Machine-learning estimates, not calculations

R-3c Fe2O3(10-11) on R-3c Ga2O3(10-11) was studied in estimated r²SCAN+rVV10, where its ideal work of separation (W<sub>sep</sub>) equals 2.74 J/m^2.
Within estimated r²SCAN+rVV10, R-3m RbLuSe2(10-14) on Fm-3m Li3Sb(111) is found to have an ideal work of separation (W<sub>sep</sub>) of 0.59 J/m^2.
the fcc Rh (100)/tetragonal AgAlSe<sub>2</sub> (110) interface was studied in estimated r²SCAN+rVV10 (remark: this method failed a lab check: work of separation), where its ideal work of separation (W<sub>sep</sub>) equals 2.55 J/m^2.
Within estimated r²SCAN+rVV10, Pnma GdGaO3(001) on Pm-3m LaAlO3(110) is found to have an ideal work of separation (W<sub>sep</sub>) of 3.42 J/m^2.
the rock-salt ThSe (100)/marcasite-type NiSb<sub>2</sub> (101) interface was studied in estimated r²SCAN+rVV10, where its ideal work of separation (W<sub>sep</sub>) equals 1.45 J/m^2.
Within estimated r²SCAN+rVV10, the cementite-type Cr<sub>3</sub>C (001)/hexagonal GaN (10-10) interface (remark: this method failed a lab check: work of separation) is found to have an ideal work of separation (W<sub>sep</sub>) of 3.98 J/m^2.
P42/mnm TaO2(100) on Fd-3m C(111) was studied in estimated r²SCAN+rVV10 (remark: this method failed a lab check: work of separation), where its ideal work of separation (W<sub>sep</sub>) equals 2.77 J/m^2.
Within estimated r²SCAN+rVV10, the cubic YH<sub>2</sub> (111)/C15 YRh<sub>2</sub> (100) interface is found to have an ideal work of separation (W<sub>sep</sub>) of 2.26 J/m^2.